Machine-learning estimates, not calculations

{"formula": "LaMg₃(100)/ZrMo₂(100)", "xc": "ML-estimated r2SCAN+rVV10", "ideal work of separation (W_sep) [J m⁻²]": 2.86}
{"formula": "CaO₂(001)/SrHCl(001)", "xc": "ML-estimated r2SCAN+rVV10", "ideal work of separation (W_sep) [J m⁻²]": 0.25}
{"formula": "MoN(101̄0)/MnAs(101̄0)", "xc": "ML-estimated r2SCAN+rVV10", "ideal work of separation (W_sep) [J m⁻²]": 1.84}
{"formula": "In(001)/Pd₅B₂(201)", "xc": "ML-estimated r2SCAN+rVV10", "ideal work of separation (W_sep) [J m⁻²]": 2.75}
{"formula": "LaMg₂(100)/NbRu(101)", "xc": "ML-estimated r2SCAN+rVV10", "ideal work of separation (W_sep) [J m⁻²]": 2.83}
{"formula": "LaSn₃(111)/Ta₂AlC(0001)", "xc": "ML-estimated r2SCAN+rVV10", "ideal work of separation (W_sep) [J m⁻²]": 3.22}
{"formula": "Hf₂Ge(112)/CaGeN₂(101)", "xc": "ML-estimated r2SCAN+rVV10", "remark": "this method failed a lab check: work of separation", "ideal work of separation (W_sep) [J m⁻²]": 3.4}
{"formula": "CaCN₂(112̄0)/hexagonal BN(0001)", "xc": "ML-estimated r2SCAN+rVV10", "ideal work of separation (W_sep) [J m⁻²]": 0.35}
{"formula": "Bi₂Ru₂O₇(110)/NaAlF₄(010)", "xc": "ML-estimated r2SCAN+rVV10", "remark": "this method failed a lab check: work of separation", "ideal work of separation (W_sep) [J m⁻²]": 0.92}
{"formula": "VN(100)/MgPd(111)", "xc": "ML-estimated r2SCAN+rVV10", "ideal work of separation (W_sep) [J m⁻²]": 1.77}
{"formula": "Dy(0001)/cubic HfO₂(110)", "xc": "ML-estimated r2SCAN+rVV10", "remark": "this method failed a lab check: work of separation", "ideal work of separation (W_sep) [J m⁻²]": 2.17}
{"formula": "HfMo₂(110)/Cu₃Al(100)", "xc": "ML-estimated r2SCAN+rVV10", "ideal work of separation (W_sep) [J m⁻²]": 3.76}
{"formula": "SrTl(110)/NaErS₂(101̄4)", "xc": "ML-estimated r2SCAN+rVV10", "remark": "this method failed a lab check: work of separation", "ideal work of separation (W_sep) [J m⁻²]": 0.91}
{"formula": "NbIr₃(100)/ZrS₃(001)", "xc": "ML-estimated r2SCAN+rVV10", "remark": "this method failed a lab check: work of separation", "ideal work of separation (W_sep) [J m⁻²]": 2.39}
{"formula": "Nb₂Se(100)/WSi₂(101)", "xc": "ML-estimated r2SCAN+rVV10", "ideal work of separation (W_sep) [J m⁻²]": 2.21}
{"formula": "FeNi(001)/RuAl(100)", "xc": "ML-estimated r2SCAN+rVV10", "ideal work of separation (W_sep) [J m⁻²]": 5.27}
{"formula": "Ru(101̄0)/Pd₇Se₄(010)", "xc": "ML-estimated r2SCAN+rVV10", "ideal work of separation (W_sep) [J m⁻²]": 3.27}
{"formula": "MgAu(111)/LaMg₂(111)", "xc": "ML-estimated r2SCAN+rVV10", "ideal work of separation (W_sep) [J m⁻²]": 2.29}
{"formula": "YH₂(110)/LiBr(110)", "xc": "ML-estimated r2SCAN+rVV10", "remark": "this method failed a lab check: work of separation", "ideal work of separation (W_sep) [J m⁻²]": 0.83}
{"formula": "Nb₃S₄(101̄0)/NbP(101)", "xc": "ML-estimated r2SCAN+rVV10", "ideal work of separation (W_sep) [J m⁻²]": 1.78}
{"formula": "P-3m1 SnS2(0001) on C2/c ZnSiO3(110)", "xc": "ML-estimated r2SCAN+rVV10", "ideal work of separation (W_sep) [J m⁻²]": 0.29}
{"formula": "Fm-3m Th(110) on Pnnm RuP2(101)", "xc": "ML-estimated r2SCAN+rVV10", "remark": "this method failed a lab check: work of separation", "ideal work of separation (W_sep) [J m⁻²]": 3.39}
{"formula": "film of Ca(111) on ReB₂(101̄0)", "xc": "ML-estimated r2SCAN+rVV10", "remark": "this method has passed no lab check, and failed one on pairs that react", "separation work [J m⁻²]": 2.9}
{"formula": "Nb₂O₅(100)/AgScO₂(0001)", "xc": "ML-estimated r2SCAN+rVV10", "ideal work of separation (W_sep) [J m⁻²]": 0.84}